Machine-learning estimates, not calculations

| crystal | space group | system | theory | pairing energy (energy cost of separating the pair) for F_O⁺ + Fe_Zn⁺ -> (F_O-Fe_Zn)²⁺ [eV] |
|---|---|---|---|---|
| wurtzite ZnO | P6₃mc | pair made of Zn-site Fe and O-site F | surrogate HSE | -0.69 |